Estimates, from a fitted model

# ML-estimated band gap [eV]; ML-estimated thermal conductivity [W/(m K)]
CuI2 | 1.48 1.5
Al0.42In0.58As (F-43m) | 1.36 6.4
TbAlS3 | 2.92 1.4
Rb2P2PdSe6 | 1.68 0.8
DyHg7Si0.6S5.4Cl5 | 2.50 0.38
Ba0.06Sr0.94Al2O4 | 6.66 2.8
As7Cd9P3Sn3 | 0.47 1.4
Zr0.91Sc0.09O1.9259 | 5.35 3.7
TaSb0.8Ir0.2O4 | 2.42 1.9
Ba3V2Se3.4Te0.6O16 | 2.90 1.3
Rb3ErSi2O6.95Se0.05 | 5.37 1.5
Zr0.97Ge0.03SSe | 1.34 5.7
Bi1.25As0.75S2.3Se0.7 | 1.18 0.61
Cu6H12Pb6O24 | 2.30 2.7
Al2TeH2SO9 | 5.00 1.9
Sr0.25Ca0.75V3O7 | 1.99 3.5
VBiPb2Se6 | 0.66 0.42
Ba5MgIn6Se15 | 2.20 0.58
Nd1.96Er0.04SO2 | 4.29 6.2
Sr3SnSm2Se8 | 1.97 0.63
Ba2NCl0.8Br0.2 | 1.97 1.1
LiTmSi0.1Ge0.9O4 (Pnma) | 5.67 3.6
SBr0.6F3.4 | 4.72 1.1
Bi0.24Sb1.76Se2S | 1.08 0.69
Sc2Ga4O9 | 5.04 8
La2Al2CoO7 | 3.13 3.0
HoHf2Fe5Cl24 | 2.58 1.1
RbZn2GaO3F2 | 4.97 2.8
NiAs2WS7 | 1.27 2.2
Sr3TmScTe6 | 1.12 0.70
Sr6Cu3Bi0.5N4.5 | 0.97 1.9
Sr5Sn2P6 | 1.00 1.5